Machine-learning estimates, not calculations

With ML-estimated r2SCAN+rVV10, we obtain for AuSn(101̄1) on Pt₂Ge(101̄0) a work of separation W_sep of 2.2 J m-2.
With ML-estimated r2SCAN+rVV10, we obtain for hexagonal niobium nitride (101̄2) on Nb₂B₃(010) a work of separation W_sep of 3.8 J m-2.
Calculations on lanthanum tristannide (100) on niobium phosphide (001) with ML-estimated r2SCAN+rVV10 yield a work of separation W_sep of 3.5 J m-2.
With ML-estimated r2SCAN+rVV10, we obtain for P-6m2 MoP(10-11) on Pnma YF3(010) (remark: this method failed a lab check: work of separation) a work of separation W_sep of 0.7 J m-2.
With ML-estimated r2SCAN+rVV10, we obtain for tetragonal molybdenum dioxide (001) on dinickel silicide (001) a work of separation W_sep of 2.2 J m-2.
With ML-estimated r2SCAN+rVV10, we obtain for VRh₃(100) on LaCu₂(0001) a work of separation W_sep of 3.8 J m-2.
Calculations on trinickel phosphide (101) on TmAu(111) with ML-estimated r2SCAN+rVV10 yield a work of separation W_sep of 3.1 J m-2.
Calculations on copper aluminum disulfide (110) on cesium tellurium chloride (110) with ML-estimated r2SCAN+rVV10 yield a work of separation W_sep of 0.4 J m-2.
Calculations on Sc₃InN(110) on Ti₂AlN(0001) with ML-estimated r2SCAN+rVV10 yield a work of separation W_sep of 2.3 J m-2.
Calculations on lanthanum monosulfide (100) on molybdenum mononitride (101̄0) with ML-estimated r2SCAN+rVV10 yield a work of separation W_sep of 2.1 J m-2.
With ML-estimated r2SCAN+rVV10, we obtain for potassium zinc fluoride (100) on bismuth oxysulfide (011) a work of separation W_sep of 0.7 J m-2.
With ML-estimated r2SCAN+rVV10, we obtain for YRh₂(111) on pentatungsten trisilicide (101) a work of separation W_sep of 4.3 J m-2.
With ML-estimated r2SCAN+rVV10, we obtain for nickel diantimonide (010) on barium metaniobate (010) (remark: this method failed a lab check: work of separation) a work of separation W_sep of 0.6 J m-2.
With ML-estimated r2SCAN+rVV10, we obtain for P4/mmm TaRu(110) on Fm-3m KBr(100) (remark: this method failed a lab check: work of separation) a work of separation W_sep of 0.5 J m-2.
With ML-estimated r2SCAN+rVV10, we obtain for holmium monosulfide (100) on Ti₅Se₄(110) a work of separation W_sep of 1 J m-2.
With ML-estimated r2SCAN+rVV10, we obtain for indium(110) on tantalum tetratelluride (100) a work of separation W_sep of 0.7 J m-2.